Output of a DFT surrogate (not simulated directly):

crystal  space group  method  surface energy [J/m^2]
orthorhombic AuAsSe(100) surface  Pnma  ML-r²SCAN  0.16
orthorhombic Ca5GeP2(001) surface  Cmce  ML-r²SCAN  0.74
tetragonal Bi4Pb3Co3(116) surface  I4/m  ML-r2SCAN+rVV10  0.50
rhombohedral TeIrI3Br3Cl2(0001) surface  R-3m  ML-r2SCAN+rVV10  0.11